ML estimates for known or invented materials (not calculations)

Calculations on amorphous Al72Ta17Hf11 oxide with ML-r2SCAN+rVV10 (remark: a learned potential made the glass) yield a cation coordination number (mean) of 5.1.
Calculations on amorphous Mg67Se33 oxide with ML-r2SCAN+rVV10 (remark: a learned potential made the glass) yield a cation coordination number (mean) of 4.7.
Calculations on a-In0.55Sn0.45O1.72 with ML-r2SCAN+rVV10 (remark: a learned potential made the glass) yield a cation coordination number (mean) of 5.8.
Calculations on amorphous silicon calcium niobium oxynitride (Ca/(Si+Ca+Nb) = 0.35, Nb/(Si+Ca+Nb) = 0.13, N/(N+O) = 0.32) with ML-r2SCAN+rVV10 (remark: a learned potential made the glass) yield a cation coordination number (mean) of 4.9.
Calculations on amorphous Y54Si46 oxide with ML-r2SCAN+rVV10 (remark: a learned potential made the glass) yield a cation coordination number (mean) of 5.4.
With ML-r2SCAN+rVV10, we obtain for amorphous Ga36Mg29Zn19Sn16 oxide (remark: a learned potential made the glass) a cation coordination number (mean) of 4.8.
Calculations on amorphous Mg90Zr10 oxynitride with 7% N with ML-r2SCAN+rVV10 (remark: a learned potential made the glass) yield a cation coordination number (mean) of 4.8.
Calculations on amorphous Mo80Ta20 oxide with ML-r2SCAN+rVV10 (remark: a learned potential made the glass) yield a cation coordination number (mean) of 5.2.
Calculations on a-Al0.54Si0.23Ti0.15La0.08O1.69 with ML-r2SCAN+rVV10 (remark: a learned potential made the glass) yield a cation coordination number (mean) of 4.7.
Calculations on a-Si0.43B0.24La0.22Sr0.11O1.66 with ML-r2SCAN+rVV10 (remark: a learned potential made the glass) yield a cation coordination number (mean) of 4.8.
With ML-r2SCAN+rVV10, we obtain for a-Zn0.4Al0.27In0.24Sn0.09O1.345 (remark: a learned potential made the glass) a cation coordination number (mean) of 4.8.
With ML-r2SCAN+rVV10, we obtain for a-Hf0.36P0.34K0.3O1.72 (remark: a learned potential made the glass) a cation coordination number (mean) of 5.6.
Calculations on amorphous La70Si22P8 oxide with ML-r2SCAN+rVV10 (remark: a learned potential made the glass) yield a cation coordination number (mean) of 6.1.
With ML-r2SCAN+rVV10, we obtain for melt-quenched amorphous ZnWSiOx (Zn:W:Si = 61:25:14) (remark: a learned potential made the glass) a cation coordination number (mean) of 4.5.
With ML-r2SCAN+rVV10, we obtain for a-Si0.87Al0.1Mg0.03O1.92 (remark: a learned potential made the glass) a cation coordination number (mean) of 4.0.
With ML-r2SCAN+rVV10, we obtain for amorphous aluminum silicon oxynitride (Si/(Al+Si) = 0.15, N/(N+O) = 0.3) (remark: a learned potential made the glass) a cation coordination number (mean) of 4.3.
With ML-r2SCAN+rVV10, we obtain for a-Si0.76P0.17Ge0.07O2.08 (remark: a learned potential made the glass) a cation coordination number (mean) of 4.0.
With ML-r2SCAN+rVV10, we obtain for amorphous Ti54Lu23Hf23 oxide (remark: a learned potential made the glass) a cation coordination number (mean) of 6.0.
With ML-r2SCAN+rVV10, we obtain for amorphous Si88Al12 oxynitride with 8% N (remark: a learned potential made the glass) a cation coordination number (mean) of 4.0.
With ML-r2SCAN+rVV10, we obtain for a-Al0.54Si0.29Mg0.17O1.56 (remark: a learned potential made the glass) a cation coordination number (mean) of 4.4.
With ML-r2SCAN+rVV10, we obtain for amorphous Hf56Ge20Al15Si9 oxide (remark: a learned potential made the glass) a cation coordination number (mean) of 5.5.
With ML-r2SCAN+rVV10, we obtain for a-Si0.56In0.19Zn0.19Sn0.06O1.715 (remark: a learned potential made the glass) a cation coordination number (mean) of 4.4.
Calculations on a-Te0.34Bi0.24Ge0.21Al0.21O1.775 with ML-r2SCAN+rVV10 (remark: a learned potential made the glass) yield a cation coordination number (mean) of 4.5.
Calculations on amorphous Ti79Ge14Pb7 oxide with ML-r2SCAN+rVV10 (remark: a learned potential made the glass) yield a cation coordination number (mean) of 5.5.